At the ML-HSE06 + SOC level, the Ga0.8125In0.1875Sb/In0.125Al0.875As0.5625Sb0.4375 heterojunction, strained to In0.5625Al0.4375Sb (001) (remark: this method failed a lab check) shows a conduction band discontinuity ΔEc (positive if higher in In0.125Al0.875As0.5625Sb0.4375) of 0.36 eV.
According to ML-HSE06 + SOC, the InP/GaSb0.5625As0.4375 heterojunction, strained to AlAs0.875Sb0.125 (001) (remark: this method failed a lab check) has a conduction band discontinuity ΔEc (positive if higher in GaAs0.4375Sb0.5625) of 0.32 eV.
According to ML-HSE06 + SOC, the Mg0.375Hg0.625Te/MgTe heterojunction, strained to CdTe (001) (remark: this method failed a lab check) has a conduction band discontinuity ΔEc (positive if higher in MgTe) of 1.45 eV.
At the ML-HSE06 + SOC level, the Ge0.90625Si0.09375/Zn0.4375Cd0.5625S0.6875Se0.3125 heterojunction, strained to Cd0.375Mg0.625S (001) (remark: this method failed a lab check) shows a conduction band discontinuity ΔEc (positive if higher in Zn0.4375Cd0.5625S0.6875Se0.3125) of -0.22 eV.